Compound & Symmetry & Case & Theory & Mean of the two principal surface stresses (tension positive) [N/m] \\
\hline
SrInO4B(110) & Pccn & - & ML-DFT (r2SCAN) & 0.73 \\
ZrF4 & P2/c & (100) surface & ML-r²SCAN+rVV10 & 0.62 \\
rock-salt magnesium telluride(111) & - & - & ML-DFT (r2SCAN) & -0.48 \\
Sc-Rh-Pt compound ScRh2Pt & P4/mmm & (100) surface plane & ML-DFT (r2SCAN) & 1.48 \\
TiPdGe2 & P4/nmm & (112) surface & ML-DFT (r2SCAN) & 1.97 \\
Ge8Te7S & P-1 & (1-12) surface & ML-r²SCAN+rVV10 & 0.14 \\
Y4SnC2Bi(20-21) & P-6m2 & - & ML-DFT (r2SCAN) & 1.16 \\
Cu2Mo2O5 (copper molybdenum oxide) & C2/m & (110) surface plane & ML-DFT (r2SCAN) & -0.43 \\